Estimates for ideal, clean interfaces

fcc Pd (100) grown on hexagonal BaAg₅ (11-21) was studied in ML-r2SCAN+rVV10, where its ideal work of separation (W_sep) equals 2.74 J/m2.
Within ML-r2SCAN+rVV10, Fd-3m LaRh2(110) on Pnma GdGaO3(100) (remark: this method failed a lab check: work of separation) is found to have an ideal work of separation (W_sep) of 2.17 J/m2.
Within ML-r2SCAN+rVV10, fcc Ag (111) grown on cubic ZrRu (111) is found to have an ideal work of separation (W_sep) of 2.74 J/m2.
Within ML-r2SCAN+rVV10, P4132 Mo3Al2C(100) on P42/mnm Bi2MgO6(100) (remark: this method failed a lab check: work of separation) is found to have an ideal work of separation (W_sep) of 4.77 J/m2.